At the ML-r²SCAN level, BiGa2BO6 in C2/c shows a hole effective mass of 2.7 m_e. According to ML-r²SCAN, Cs2Hf9N12 in C2/m has a modulus of rigidity of 59 GPa. According to ML-r²SCAN, Sr2Hg2As2I in P-3 (remark: without LO-TO splitting) has a highest phonon wavenumber at q = 0 (without LO–TO splitting) of 190 cm⁻¹. At the ML-r²SCAN level, CrB on ZnO(10-10) shows an interface energy per unit area of 2.5 J/m2. According to an ML model of a dielectric-dependent hybrid with spin–orbit coupling, β-Ga₀.₇₅Al₁.₂₅O₃/β-Al₀.₂₅In₀.₂₅Ga₁.₅O₃, (001) orientation, at the in-plane lattice constant of β-Al₁.₂₅In₀.₂₅Ga₀.₅O₃ (remark: this method failed a lab check) has a valence band offset of β-Al₁.₂₅Ga₀.₇₅O₃ with respect to β-Al₀.₂₅In₀.₂₅Ga₁.₅O₃ of -0.2 eV. According to ML-r²SCAN+rVV10, Bi₄Te₅Se in #68 has a K0 of 32 GPa. According to ML-r²SCAN, the (10-10) surface of Cu3Ga in P63/mmc has a work function φ of 4.6 eV. At the ML-r²SCAN level, LaMgRuIrSi₂ in #17 shows a predicted electronic band gap of 0.0 eV. At the ML-r²SCAN+rVV10 level, amorphous Hf₀.₆₃Ba₀.₃₇O₀.₉₄N₀.₄₆ (remark: a learned potential made the glass) shows a modulus of elasticity of 82 GPa. At the ML-r²SCAN with hybrid band edges level, a-NbSe₁.₅₂N₀.₆₅ in contact with InAs (remark: a learned potential made the glass; this method failed a lab check) shows a conduction band offset of Nb₁Se₁.₅₂N₀.₆₅ with respect to InAs of 1.8 eV. According to ML-r²SCAN, Ba₃InN in #127 has a K0 of 28 GPa. According to ML-r²SCAN+U, CaLaTiWO6 in Pc has a K0 of 181 GPa. According to ML-r²SCAN+rVV10, the (022̄1) zinc phosphorus triselenide surface in #148 (from the bulk band edges) has an ionization potential of 5.8 eV. According to ML-r²SCAN+U, ErSiO in #166 has a total (electronic + ionic) dielectric constant of 16. According to ML-DD-RSH-CAM, Sb substituting for Te (Sb_Te) in Al₃Te₅ in #58 (remark: further charges may be stable) has an acceptor ionization energy (0/-) of 0.7 eV. At the ML-RPBE level, the (0001) Ba₃Sr₃Sc₂Cr₂O₁₄ surface in #187 shows a H adsorption energy (RPBE) of -1.3 eV. At the ML-r²SCAN+rVV10 level, amorphous Si62B22Ca10Al6 oxynitride with 48% N (remark: a learned potential made the glass) shows a modulus of elasticity of 122 GPa. At the ML-r²SCAN with HSE06 band edges level, B on O's site in ZnO2 in Pa-3 (remark: further charges may be stable) shows an acceptor ionization energy (0/-) of 2.3 eV. According to ML-HSE, yttrium oxyborate in #36 has a predicted electronic band gap of 6.1 eV. At the ML-r²SCAN with HSE06 band edges level, Sr substituting for Cs (Sr_Cs) in CsK₂NpO₅ in #71 (remark: further charges may be stable) shows an acceptor ionization energy (0/-) of 3.3 eV. At the ML model of a dielectric-dependent hybrid with spin–orbit coupling level, β-Ga2O3/β-Al1.25Ga0.75O3 on β-Al0.75Ga1.25O3(001) (remark: this method failed a lab check) shows a conduction band offset of β-Al₁.₂₅Ga₀.₇₅O₃ with respect to β-Ga₂O₃ of 1.2 eV. According to ML-r²SCAN, La₅Ga₃Ni₂O₁₇ in #8 has an average electron effective mass of 3 m_e. According to ML-r²SCAN+rVV10, NaGaGe₂Se₆ in #9 has a K0 of 21 GPa. According to ML-r²SCAN with HSE06 band edges, the Hf₃Rh₅/ZnTe(110) metal-semiconductor junction (remark: this method failed a lab check) has an n-SBH of 0.9 eV. According to ML-r²SCAN, a-ZrO₂ with a crystalline Pt₃Tc metal gate (remark: a learned potential made the glass) has an unrelaxed work of adhesion of 1.9 J/m2. At the ML-r²SCAN level, amorphous SiO₂-Y₂O₃ (molar ratio 96.4:3.6) (remark: a learned potential made the glass) shows a formation energy per atom (ΔEf) of -3.0 eV atom⁻¹. According to ML-HSE06 on a learned potential's paths, O migration by the vacancy mechanism in MgGeO3 in R3c (charge: -2, path: the easiest) has a diffusion energy barrier of 1.3 eV. According to ML-r²SCAN, Rh₇Pd₃ in #12 has a modulus of rigidity of 113 GPa. At the ML-HSE06, on the structure from r²SCAN+rVV10 level, SiTe₃Mo in #42 shows an ε∞ (HSE06) of 12. At the ML-HSE level, Co substituting for Zr (Co_Zr) in Zr₂N₂Se in #194 (remark: further charges may be stable) shows a (+/0) level relative to the valence band maximum of 0.0 eV. At the ML-r²SCAN level, the YPt₃/GaP(100) metal-semiconductor junction shows an interface energy per unit area of 0.2 J/m2. According to an ML model of a dielectric-dependent hybrid with spin–orbit coupling, β-AlGa₀.₅In₀.₅O₃/β-AlGaO₃, (010) orientation, at the in-plane lattice constant of β-Ga₂O₃ (remark: this method failed a lab check) has a valence band offset of β-AlIn₀.₅Ga₀.₅O₃ with respect to β-AlGaO₃ of 0.0 eV.